Estimates for ideal, clean interfaces

Calculations on TaN(100) [Fm3̄m]/NbC(100) [Fm3̄m] with estimated r2SCAN+rVV10 yield an ideal work of separation (W_sep) of 3.91 J/m2.
Calculations on Hf₂Ge(101) [I4/mcm]/AlGaN₂(100) [Pmc2₁] [wurtzite (11-20)] with estimated r2SCAN+rVV10 (remark: this method failed a lab check: work of separation) yield an ideal work of separation (W_sep) of 2.49 J/m2.